Properties predicted by machine learning (not calculations).

We ran ML-r2SCAN meta-GGA on Y5Hf6GaSiBi4 (I4/mcm, tetragonal) and found that its cohesive energy is 5.1 eV/atom.
We ran ML-r2SCAN meta-GGA on ThMn2In (Fm-3m) and found that its cohesive energy is 3.8 eV/atom.
When YTaRu4Si2 (P4/mmm) is calculated with ML-r2SCAN meta-GGA, the cohesive energy is 6.5 eV/atom.
When Zr3Ir2AuZn3 (P-62m) is calculated with ML-r2SCAN meta-GGA, the cohesive energy is 5.0 eV/atom.
We ran ML-r2SCAN meta-GGA on Zr4PtC2 (Cmcm, orthorhombic) and found that its cohesive energy is 7.2 eV/atom.
When K2GeSe3 (C2/m) is calculated with ML-r2SCAN meta-GGA, the cohesive energy is 3.2 eV/atom.
We ran ML-r2SCAN meta-GGA on Se2Pd5In4 (Fmmm, orthorhombic) and found that its cohesive energy is 3.7 eV/atom.
We ran ML-r2SCAN meta-GGA on ZrSnGa (P4/nmm) and found that its cohesive energy is 4.4 eV/atom.
When Mg2MoGa3 (Cmcm, orthorhombic) is calculated with ML-r2SCAN meta-GGA, the cohesive energy is 3.1 eV/atom.
We ran ML-r²SCAN+rVV10 on RaRh2 (P6/mmm) and found that its cohesive energy is 4.4 eV/atom.
When LaYZnIn (F-43m) is calculated with ML-r2SCAN meta-GGA, the cohesive energy is 3.4 eV/atom.
We ran ML-r²SCAN+rVV10 on aluminum niobate (AlNbO4) (C2/m, monoclinic) and found that its cohesive energy is 6.8 eV/atom.
We ran ML-r2SCAN meta-GGA on Ba2Rh3Al (R-3m, rhombohedral) and found that its cohesive energy is 4.5 eV/atom.
We ran ML-r2SCAN meta-GGA on ScPt2 (I4/mmm, tetragonal) and found that its cohesive energy is 6.3 eV/atom.
When Sc2InPb (R3m, rhombohedral) is calculated with ML-r2SCAN meta-GGA, the cohesive energy is 3.8 eV/atom.
When Ba2ZrO4 (Pbam, orthorhombic) is calculated with ML-r2SCAN meta-GGA, the cohesive energy is 6.3 eV/atom.